Estimated by a model fitted to DFT

crystal	space group	system	theory	remark	(1+/1-) defect level below the bottom of the conduction band [eV]
hafnium dioxide (HfO$_2$)	Pca2$_1$	$\mathrm{Re_{Hf}}$-$\mathrm{V_{Hf}}$ complex	estimated HSE06	shallow levels aren't counted	4.74